Rough figures, taken from calculations and perturbed at random.

The approximate r2SCAN (VASP, relaxed) prediction for the energy of segregation from the bulk of As for Ge in the film (site 2, with 4 Ti, 1 Ge and 1 Si as neighbours) at a contact of amorphous Ti0.62(Si,Ge)0.38 on Si0.5Ge0.5, sample 2 is -1.71 eV.
For the B_Si point defect in layer 1 of Si$_{0.5}$Ge$_{0.5}$/a-Ti$_{0.62}$(Si,Ge)0.38 interface sample 1 (site 3, coordination environment: 2 Ti, 1 Ge, 2 Si), the approximate r2SCAN (VASP, relaxed) energy of segregation from the bulk is -0.6 eV.
The energy of segregation from the bulk for Ga substituting for Si in plane 5 (site 2, 4 Si neighbors) at the a-Ti$_{0.50}$Si$_{0.50}$/Si interface, sample 1, according to approximate r2SCAN (VASP, relaxed, cells: 2), is about -0.67 eV.
Within approximate HSE06 + spin-orbit coupling, the energy of segregation from the bulk for As for Si in plane 5 (site 1, with 1 Ge and 3 Si as neighbours) at a contact of amorphous Ti0.50(Si,Ge)0.50 on Si0.5Ge0.5, wide sample 2 comes to -0.53 eV.
Our approximate r2SCAN (Ansatz, unrelaxed, cells: 2, k points: 3) estimate of the energy of segregation from the bulk for substitutional P on Si site 1 (3 Ge and 1 Si neighbors) in layer 2 of the a-Ni$_{0.50}$(Si,Ge)0.50/Si$_{0.5}$Ge$_{0.5}$ interface (sample 4) is -1.0 eV.
Modelling P_Ge at film site 6 of the a-Ti$_{0.50}$(Si,Ge)0.50/Si$_{0.5}$Ge$_{0.5}$ contact (wide sample 4, neighbors: 5 Ti, 1 Ge, 1 Si) with approximate HSE06 (VASP, unrelaxed, spin: True), one finds that the energy of segregation from the bulk is -1.00 eV.
Based on approximate r2SCAN (VASP, relaxed), the energy of segregation from the bulk for sample 18 of the Si/amorphous Ti$_{0.50}$Si$_{0.50}$ junction with S in place of Si at site 2 of the film (neighbour shell of 4 Si) is estimated at -1.10 eV.
If you need the energy of segregation from the bulk for In substituting for Si in plane 4 (site 1, 4 Si neighbors) at the a-Pt$_{0.50}$Si$_{0.50}$/Si interface, sample 1, approximate HSE06 + spin-orbit coupling gives about 0.04 eV.
Checked the approximate r2SCAN (VASP, relaxed, k points: 4) energy of segregation from the bulk for substitutional S on Si site 12 (7 Ti neighbors) in the amorphous Ti$_{0.50}$Si$_{0.50}$ contact film on Si (sample 13) and got about -2.56 eV.
The approximate r2SCAN (VASP, relaxed) energy of segregation from the bulk for substitutional S on Ge site 3 of plane 3, with 3 Ge and 1 Si nearest neighbors, in sample 4 of an amorphous Ti$_{0.33}$(Si,Ge)0.67 contact to Si$_{0.5}$Ge$_{0.5}$ is -0.75 eV.
Turning to substitutional Ga on Si site 1 (1 Ge and 3 Si neighbors) in layer 2 of the a-Ti$_{0.62}$(Si,Ge)0.38/Si$_{0.5}$Ge$_{0.5}$ interface (sample 3), the approximate r2SCAN (VASP, relaxed, force limit: 0.01) energy of segregation from the bulk amounts to -0.15 eV.
[approximate r2SCAN (VASP, relaxed)] The energy of segregation from the bulk for substitutional P on Si site 2 (1 Ge and 3 Si neighbors) in layer 3 of the a-Ti$_{0.50}$(Si,Ge)0.50/Si$_{0.5}$Ge$_{0.5}$ interface (sample 4) is about -0.03 eV.
For a system consisting of P for Si in the film (site 4, with 5 Ti and 3 Si as neighbours) at a contact of amorphous Ti0.50Si0.50 on Si, sample 14, the approximate r2SCAN (VASP, relaxed) energy of segregation from the bulk is about -0.7 eV.
If you need the energy of segregation from the bulk for P substituting for Si in plane 2 (site 4, 4 Si neighbors) at the a-Pt$_{0.50}$Si$_{0.50}$/Si interface, sample 2, approximate r2SCAN (VASP, relaxed) gives -1.0 eV.
Applied to the a-Ti$_{0.50}$(Si,Ge)0.50/Si$_{0.5}$Ge$_{0.5}$ junction (sample 10) with one Ge atom of the amorphous film (site 11, next to 6 Ti and 2 Si) replaced by C, approximate HSE06 + spin-orbit coupling gives the energy of segregation from the bulk as -0.2 eV.
